Crystal	Symmetry	Method	Remark	Result
CoSi2(110)–1L-PdSe2 interface	-	ML-r2SCAN+rVV10	-	Wad (unrelaxed) 2.53 J/m2
ZrFe5 intermetallic	P6/mmm	ML-DFT (r2SCAN)	-	intraband plasma frequency 4.33 eV
CsGe3PaO9	P-6c2	ML-DFT (r2SCAN)	-	static εr 8.5
glassy Ge7As36Se57	-	ML-r2SCAN with HSE06's shift	a learned potential made the glass; this method failed a lab check	estimated optical band gap (Tauc) 1.59 eV
1T-TaSe2–1L-SnS2 interface	-	ML-r2SCAN+rVV10 with HSE06 band edges	this method failed a lab check	Schottky barrier height for electrons 0.28 eV
a-Y0.7Nb0.3O1.8 on a GaN substrate	-	ML-r2SCAN with hybrid band edges	a learned potential made the glass; this method failed a lab check	CBO (Y0.7Nb0.3O1.8 minus GaN) 1.21 eV
glassy (Ta2O5)0.95(Bi2O3)0.05	-	ML-r2SCAN+rVV10	a learned potential made the glass	ΔE_form -2.97 eV atom⁻¹
Tl(0001) on MoO2(100) (tugarinovite structure)	-	ML-r2SCAN+rVV10	this method failed a lab check	W_sep 0.79 J/m2